All results below come from a machine-learned surrogate that estimates what the named method would give; none is a calculation or measurement. Some random noise has been added.

The surrogate HSE06 value of the pairing energy (isolated neutral defects minus neutral pair, positive if bound) for the Zr_i defect and substitutional Zr on the Si site in adjacent positions in the SiGe, ordered as zinc blende (the real alloy is random) lattice is 2.0 eV.
Question: For an interface between TiNi2Ga (relaxed from COD 1522461) and Si(001) containing B occupying one Si site (remark: an idealized interface), what is the segregation energy (dopant energy at the best interface site minus that inside the semiconductor) in surrogate r2SCAN? Answer: -1.00 eV.
In this work, the attachment energy (one extra neutral interstitial joining a neutral cluster, positive if bound) for the defect in germanium made by adding a single Ti interstitial to a vacancy decorated with one In on adjacent substitutional sites at the surrogate HSE06 level is about 2.51 eV.
Density functional theory with surrogate r2SCAN puts the segregation energy per atom (most stable interface position minus a position inside the semiconductor) for the Rh2Ge/Si(001) interface with S at a site normally held by Si (remark: an idealized interface) at -2.5 eV.
For the PdGa/Si(001) heterointerface hosting substitutional Te on the Si site (remark: an idealized interface), we find the surrogate r2SCAN dopant segregation energy (positive if the dopant prefers the semiconductor interior to every interface site) to be -1.8 eV.
With surrogate HSE06, the pairwise binding energy for zinc-blende CdTe containing As on the Te sublattice and the Br_Te substitutional defect as nearest neighbours (remark: all defects neutral) is about 1.68 eV.
Within the surrogate HSE06 approximation, the pair binding energy for interstitial Hf next to Bi occupying one Ge site in Ge (Fd-3m) (remark: all defects neutral) takes the value 0.5 eV.
